To the reader: each result here is what a machine-learned model estimates the named functional would give, not a calculation or measurement. Some random noise has been added.

In estimated DFT-r2SCAN, the separation energy per unit area (after relaxation, impurity kept on the side that minimizes the energy) associated with the platinum (111)/silica (101) (α-cristobalite type) interface with 4.9 atoms/nm² of O (remark: not checked against measurements) is about 0.1 J/m^2.
The estimated DFT-HSE06 prediction for the binding energy (positive if they attract) (between neutral defects) of the Sn-Cr pair (Sn_Ga–Cr_i) in zinc-blende GaSb is about 0.4 eV.
Estimated DFT-r2SCAN puts the interface segregation energy for an extra Au atom between lattice sites located at the germanium (111)/Zr₂Rh boundary (remark: an idealized interface) at -3.3 eV.
Estimated DFT-HSE06 | Mg on Si's site next to Nb on Ge's site in zinc-blende SiGe (F-43m, an ordered alloy) | pair binding energy (energy released on pairing) for neutral defects | 1.9 eV
Estimated r2SCAN+rVV10 puts the work of separation after relaxation for rhenium (0001)/molybdenum disilicide-structured molybdenum disilicide (001) with 2.8 atoms/nm² of Cl between film and substrate (remark: this method has passed no lab check, and failed one on pairs that react) at about 1.96 J/m^2.
Result for an interface holding F impurities at 7.9e14 cm⁻² between Pt₃Sn (111) and O-terminated delafossite-structured PdCoO₂ (0001) (remark: this method has passed no lab check, and failed one on pairs that react), estimated r2SCAN+rVV10 level, relaxed separation energy per unit area: about 0.8 J/m^2.
We consider a carbon–ruthenium defect pair (C(As)–Ru(i)) in zinc blende gallium arsenide (F-43m), for which the estimated DFT-HSE06 binding energy Eb (positive if bound) for neutral defects is about 1.26 eV.
The estimated r2SCAN+rVV10 value of the work of adhesion (energy per area to part the interface into relaxed surfaces, leaving the impurity where the energy is lower) for gold (001) on X2 oxyorthosilicate-structured yttrium orthosilicate (1̄11) with N at 7.9 atoms per nm² between them (remark: this method failed a lab check: a work of adhesion's change between two substrates) is about 0.3 J/m^2.
With exchange and correlation described by estimated DFT-HSE06, the binding energy (positive if they attract) (between neutral defects) for silicon at the indium position paired with the molybdenum interstitial (Si<sub>In</sub>–Mo<sub>i</sub>) in CuAu-I ordered InGaAs<sub>2</sub> (P-4m2, no. 115, ordered mixed crystal) is about 0.56 eV.
In estimated DFT-HSE06, the binding energy (positive if they attract) (between neutral defects) associated with Mn_Cd–H_Te in zincblende cadmium telluride (F-43m) is about 1.1 eV.
Estimated DFT-HSE06 puts the pairing energy for neutral defects (energy cost of separating the pair) for a pair made of a Li interstitial defect and a Br substitutional in diamond cubic elemental silicon at about 0.5 eV.
Going by estimated DFT-r2SCAN, the segregation energy per dopant atom for Ag at an interstitial site located at the silicon (110)/HfGa₃ boundary (remark: an idealized interface) should be -1.79 eV.
For substitutional F on the Si site complexed with substitutional S on the Ge site (F_{Si}–S_{Ge}) in zincblende SiGe (F-43m, an ordered alloy), the estimated DFT-HSE06 pair binding energy (positive if bound) for neutral pair from neutral constituents is 2.9 eV.
